# Neural-network predictions for possibly hypothetical materials (not simulated directly)

We ran an ML model of the study of adsorption in HSE06 (starting from r2SCAN's structures) on a (130)-oriented surface of W4SnN2 (space group Cmcm) and found that its HSE06 adsorption energy of OH is -0.89 eV.
When a (10-2)-oriented surface of Bi2RuO5(O2) (space group P-1) is calculated with ML-r²SCAN, the hydrogen adsorption energy calculated with the r²SCAN functional is -1.95 eV.
When a (10-17)-oriented surface of Sr3Y(BO3)3 (space group R-3) is calculated with ML-RPBE, the ΔE_H (RPBE) is 0.63 eV.
When the (001) surface of Na2PuSbSe4 (space group P2/m) is calculated with ML-r²SCAN, the fluorine adsorption energy calculated with the r²SCAN functional is -0.33 eV.
We ran an ML model of the study of adsorption in HSE06+D4 (starting from r2SCAN+rVV10's structures) on the (10-14) surface of TiReC2 (space group R-3m) and found that its HSE06+D4 adsorption energy of sulfur is -1.13 eV.
When the (11-20) surface of Cu3Ti2 (space group R-3m) is calculated with ML-r²SCAN, the hydrogen adsorption energy calculated with the r²SCAN functional is -0.98 eV.
We ran ML-RPBE on a (10-1)-oriented surface of Ru2NiP (space group P21/m) and found that its ΔE_N (RPBE) is -0.18 eV.
When a (001)-oriented surface of Ti5Ga7 (space group C2/m) is calculated with ML-RPBE, the ΔE_H (RPBE) is -0.12 eV.
When a (100)-oriented surface of Mg4CoRu3 (space group I4/mmm) is calculated with ML-r²SCAN, the hydrogen adsorption energy calculated with the r²SCAN functional is -0.91 eV.
We ran ML-RPBE on a (100)-oriented surface of Zr3ScFeSnIr2 (space group Pca21) and found that its ΔE_H (RPBE) is -0.78 eV.
We ran ML-RPBE on a (121)-oriented surface of ZnHf2N3 (space group Pnma) and found that its ΔE_O (RPBE) is -0.78 eV.
When the (0001) surface of Ba5P3 (space group R-3m) is calculated with an ML model of the study of adsorption in HSE06 (starting from r2SCAN's structures), the hybrid-DFT (HSE06) adsorption energy for *H is -0.69 eV.
When a (201)-oriented surface of SrTlAlTe4 (space group P4/nbm) is calculated with ML-BEEF-vdW, on RPBE's structures, the ΔE_ads of S* (DFT, BEEF-vdW) is -0.05 eV.
When the (01-11) surface of Rb2TlSbO3 (space group P321) is calculated with ML-RPBE, the ΔE_N (RPBE) is 2.17 eV.
When the (111) surface of NiMo2O6 (space group Pbcn) is calculated with an ML model of the study of adsorption in HSE06 (starting from r2SCAN's structures), the hybrid-DFT (HSE06) adsorption energy for *H is -0.58 eV.
We ran ML-RPBE on a (10-13)-oriented surface of Co2B3 (space group P63/mmc) and found that its DFT-RPBE OH adsorption energy is -0.77 eV.
When a (111)-oriented surface of PtSbS (space group P213) is calculated with ML-RPBE, the DFT-RPBE CO adsorption energy is -0.81 eV.
We ran ML-r²SCAN on the (0001) surface of Ni8In4MoSe8 (space group P63/mmc) and found that its DFT-r2SCAN NH3 adsorption energy is -1.23 eV.
We ran ML-r²SCAN on a (01-12)-oriented surface of NaNiO2 (space group R-3m) and found that its DFT-r2SCAN NH3 adsorption energy is -0.81 eV.
When the (110) surface of MgCa2ZnTe4 (space group I-4) is calculated with an ML model of the study of adsorption in HSE06+D4 (starting from r2SCAN's structures), the adsorption energy E_ads of CO calculated using HSE06 with the D4 dispersion correction is -0.57 eV.
When a (112)-oriented surface of FrAuI3 (space group I4/mmm) is calculated with an ML model of the study of adsorption in HSE06 (starting from r2SCAN+rVV10's structures), the hybrid-DFT (HSE06) adsorption energy for *H is 0.28 eV.
When the (0001) surface of Mg2BeCd3P4 (space group P-3m1) is calculated with an ML model of the study of adsorption in HSE06 (starting from r2SCAN's structures), the HSE06 adsorption energy of NH3 is -0.83 eV.
We ran ML-RPBE on a (01-12)-oriented surface of Pr2Zr2O7 (space group R-3c) and found that its ΔE_N (RPBE) is 1.68 eV.
We ran an ML model of the study of adsorption in HSE06+D4 (starting from r2SCAN's structures) on a (100)-oriented surface of BiIrS4 (space group P21/c) and found that its HSE06+D4 adsorption energy of oxygen is 1.80 eV.
We ran an ML model of the study of adsorption in HSE06+D4 (starting from r2SCAN's structures) on the (11-1) surface of Lu2MnZrO6 (space group P21/c) and found that its HSE06+D4 adsorption energy of hydrogen is 0.29 eV.
When a (101)-oriented surface of Ta3MnCo2Te6 (space group Pmm2) is calculated with ML-RPBE, the DFT-RPBE CO adsorption energy is -1.28 eV.
When a (102)-oriented surface of Ta44VB90 (space group C2/m) is calculated with an ML model of the study of adsorption in HSE06 (starting from r2SCAN's structures), the hybrid-DFT (HSE06) adsorption energy for *O is -1.33 eV.
When a (100)-oriented surface of Pd2Pt2GaAl3 (space group P21) is calculated with ML-r²SCAN, the hydrogen adsorption energy calculated with the r²SCAN functional is -0.10 eV.
We ran ML-r²SCAN on the (100) surface of Zn8In2GaAg10Au6 (space group C2/m) and found that its hydrogen adsorption energy calculated with the r²SCAN functional is 0.23 eV.
We ran ML-RPBE on a (130)-oriented surface of PrFe2GeC (space group Cmcm) and found that its DFT-RPBE OH adsorption energy is -1.13 eV.
When a (103)-oriented surface of Ru2Rh (space group I4/mmm) is calculated with ML-RPBE, the ΔE_H (RPBE) is -0.51 eV.
When a (01-11)-oriented surface of KSn2 (space group P-3m1) is calculated with ML-RPBE, the ΔE_O (RPBE) is 0.04 eV.